Values estimated by a neural network.

We ran ML-r2SCAN+U on Al4Cu2Ni2O13Ti2 (P-1) (300 K) and found that its frequency below which heat is carried (90%) is 277 cm-1.

We ran ML-DFT (r2SCAN) on Ac2HfO5 (Pnma) (300 K) and found that its frequency below which heat is carried (90%) is 139 cm-1.

We ran ML-DFT (r2SCAN) on Cl11Hf2Y (Ibam) (300 K) and found that its frequency below which heat is carried (90%) is 114 cm-1.

We ran ML-r2SCAN+U on Bi2FeO6Ru (P-1) (300 K) and found that its frequency below which heat is carried (90%) is 194 cm-1.

When Ba2Cu2Te3 (C2/m) (300 K) is calculated with ML-DFT (r2SCAN), the frequency below which heat is carried (90%) is 71.4 cm-1.

We ran ML-DFT (r2SCAN) on C4H7O2N (P21) (300 K) and found that its frequency below which heat is carried (90%) is 155 cm-1.

We ran ML-r2SCAN+U on B4BiO12Sn2Ti (P2/c) (300 K) and found that its frequency below which heat is carried (90%) is 240 cm-1.

When BaMn2P2 (I4/mmm) (300 K) is calculated with ML-DFT (r2SCAN), the frequency below which heat is carried (90%) is 163 cm-1.

We ran ML-DFT (r2SCAN) on ordered Ba1.5Sr1.5YIrO6 (R-3c) (300 K) and found that its frequency below which heat is carried (90%) is 217 cm-1.

We ran ML-DFT (r2SCAN) on strontium metaphosphate (SrP2O6) (P63/mcm) (300 K) and found that its frequency below which heat is carried (90%) is 438 cm-1.

We ran ML-r2SCAN+rVV10 on NpTa2C5O17 (P1) (at 300 K) and found that its frequency below which heat is carried (90%) is 188 cm-1.

We ran ML-DFT (r2SCAN) on AgIn5Se4S4 (P21/c) (at 300 K) and found that its frequency below which heat is carried (90%) is 82 cm-1.

We ran ML-r2SCAN+U on GeHf7Ni4O20 (C2/m) (300 K) and found that its frequency below which heat is carried (90%) is 155 cm-1.

When Ag4SiTe8TiZn2 (R3) (300 K) is calculated with ML-DFT (r2SCAN), the frequency below which heat is carried (90%) is 53.8 cm-1.

When As2O3(SeO4)2 (C2/c) (at 300 K) is calculated with ML-DFT (r2SCAN), the frequency below which heat is carried (90%) is 201 cm-1.

We ran ML-DFT (r2SCAN) on KLiO2Sr (C2/m) (300 K) and found that its frequency below which heat is carried (90%) is 207 cm-1.

We ran ML-DFT (r2SCAN) on Hf2Mg3N6Ti (C2/m) (300 K) and found that its frequency below which heat is carried (90%) is 265 cm-1.

We ran ML-r2SCAN+rVV10 on Mg2In2Ge3Se10 (I-42m) (at 300 K) and found that its frequency below which heat is carried (90%) is 61.1 cm-1.

We ran ML-DFT (r2SCAN) on NdO4Pa (C2) (300 K) and found that its frequency below which heat is carried (90%) is 222 cm-1.

We ran ML-DFT (r2SCAN) on NaSe2Sm (R-3m) (300 K) and found that its frequency below which heat is carried (90%) is 118 cm-1.

We ran ML-r2SCAN+rVV10 on MnCoSeS (Cm) (at 300 K) and found that its frequency below which heat is carried (90%) is 88 cm-1.

When CuSbO3F (P-1) (at 300 K) is calculated with ML-DFT (r2SCAN), the frequency below which heat is carried (90%) is 184 cm-1.

We ran ML-DFT (r2SCAN) on CaNb2Tl2SO9 (R3) (at 300 K) and found that its frequency below which heat is carried (90%) is 346 cm-1.

We ran ML-DFT (r2SCAN) on Cs3Sn2H9Pt2 (P21/c) (at 300 K) and found that its frequency below which heat is carried (90%) is 67.0 cm-1.